The following values are all machine-learning estimates of the named functional's results, rather than calculations or measurements. Some random noise has been added.

This section concerns the TiPt3/Ge(001) heterointerface hosting Mg on a host lattice site (remark: an idealized interface), whose bulk-to-interface transfer energy (dopant energy at the best interface site minus that in the semiconductor) in ML-predicted DFT-r2SCAN is -1.47 eV.
As for one S atom in place of a host Si atom in the interfacial region of Cr3Si/SiGe(110) (remark: an idealized interface), the segregation energy per atom (most stable interface position minus a position inside the semiconductor) with ML-predicted DFT-r2SCAN comes out at -2.19 eV.
For the NbGe2/SiGe(110) heterointerface hosting a single Fe interstitial (remark: an idealized interface), ML-predicted DFT-r2SCAN gives the bulk-to-interface transfer energy (dopant energy at the best interface site minus that in the semiconductor) as -2.2 eV.
Estimated interface segregation energy (lowest-energy interface site minus semiconductor bulk site) for an interface between TiIr (relaxed from COD 1523519) and Si(110) containing the Co interstitial (remark: an idealized interface) (ML-predicted DFT-r2SCAN): about -2.3 eV.
For a single Sb atom replacing Si at the Ni3Ge (Cu3Au type)/Si(001) interface (remark: an idealized interface), the segregation energy expected from ML-predicted DFT-r2SCAN is -0.8 eV.
The interfacial segregation energy for an interstitial B atom at an interface site in the a-Al0.8Y0.2O1.5/Ge(001) stack (remark: an idealized interface; a learned potential made the glass), according to ML-predicted DFT-r2SCAN, is about -2.5 eV.
Applied to an extra O atom between lattice sites at the LaIr2/SiGe(001) interface (remark: an idealized interface), ML-predicted DFT-r2SCAN gives the segregation energy (final minus initial energy as the dopant leaves the semiconductor interior for the best interface site) as about -2.7 eV.
Using ML-predicted DFT-r2SCAN, we find that the dopant segregation energy (best interface site relative to the semiconductor interior, negative if the interface is preferred) for the Na interstitial located at the Si(110)/Pb boundary (remark: an idealized interface) is -1.45 eV.
As for H at an interstitial site in the interfacial region of a-HfSiO4/Si(001) (remark: an idealized interface; a learned potential made the glass), the bulk-to-interface segregation energy with ML-predicted DFT-r2SCAN comes out at about 0.0 eV.
For the Mn_i defect at the interface of a-Sc0.9Si0.1O1.55 on Ge(001) (remark: an idealized interface; a learned potential made the glass), the ML-predicted DFT-r2SCAN interfacial segregation energy is -1.5 eV.
With the ML-predicted DFT-r2SCAN functional, the dopant segregation energy (positive if the dopant prefers the semiconductor interior to every interface site) for the C_i defect at the plane of contact between a-Al0.6Si0.4O1.7 and Si(001) (remark: an idealized interface; a learned potential made the glass) works out to -1.6 eV.
If you need the segregation energy per atom (most stable interface position minus a position inside the semiconductor) for an interface between HfB2 (AlB2 type) and Si(001) containing one Ag atom in an interstitial position (remark: an idealized interface), ML-predicted DFT-r2SCAN gives about -1.03 eV.
The ML-predicted DFT-r2SCAN number for the solute segregation energy (energy with the dopant at its preferred interface site less that with it in the semiconductor) of the WB/Si(001) interface with N on a host lattice site (remark: an idealized interface) is -2.31 eV.
Method: ML-predicted DFT-r2SCAN; property: interface segregation energy; structure: the Cl interstitial at the buried interface of Pd5B2-covered Si(111) (remark: an idealized interface); value: -3.21 eV.
ML-predicted DFT-r2SCAN puts the interface segregation energy for the CoAl/Si(001) heterointerface hosting an extra W atom between lattice sites (remark: an idealized interface) at about -2.7 eV.
